Machine-learning estimates, not calculations

crystal & symmetry & case & theory & result \\
\hline
Ga2O3 & C2/m & interstitial Br diffusion, β-phase, charge +3 & surrogate r2SCAN & diffusion barrier 0.72 eV \\
HfO2 & Pca21 & Bi_i^+5, polar orthorhombic & ML-estimated HSE06 & migration enthalpy 2.68 eV \\
SiC & F-43m & interstitial Hf atom [+2], 3C & ML-estimated r2SCAN & rate-limiting migration barrier 2.05 eV \\
Si2N2O & Cmc21 & In interstitial in the +3 charge state, orthorhombic & estimated r2SCAN & activation energy for migration 1.01 eV \\
CdTe & F-43m & Co migration by the interstitial mechanism, zinc-blende, charge 0 & ML-estimated r2SCAN & migration energy 0.38 eV \\
GaP & - & Si_Ga–V_Ga pair, q = -2, zinc-blende & ML-predicted r2SCAN & diffusion barrier 2.5 eV \\
monoclinic ZrO2 & - & interstitial Sb atom [+3] & ML-r2SCAN & migration barrier 2.35 eV \\
CaF2 & Fm-3m & interstitial In diffusion, fluorite-type, charge +3 & ML-estimated r2SCAN & hopping barrier for long-range diffusion 2.36 eV \\
wurtzite GaN & - & Br(i) [+3] & ML-predicted r2SCAN & migration barrier 1.42 eV \\
Sc2O3 & - & I on interstitial sites with charge +1, bixbyite & ML-estimated HSE06 & migration barrier 1.58 eV \\
bcc Nb & - & interstitial N atom & ML-predicted r2SCAN & diffusion barrier 1.39 eV \\
C & - & Re_C bound to a nearest-neighbour C vacancy in charge state 0, diamond-cubic & ML-r2SCAN & diffusion barrier 7.85 eV \\
silicon & - & -1 state of diffusing Al interstitials & ML-estimated r2SCAN & activation energy for migration 0.97 eV \\
La2O3 & P-3m1 & La-site P with an adjacent La vacancy in charge state -1, hexagonal & estimated r2SCAN & energy barrier for diffusion (excluding formation) 2.36 eV \\
AlN & P63mc & interstitially diffusing As, q = +1, wurtzite & surrogate HSE06 & diffusion barrier 1 eV \\
YF3 & Pnma & Cu_i in charge state +1, orthorhombic & surrogate r2SCAN & migration barrier 0.91 eV \\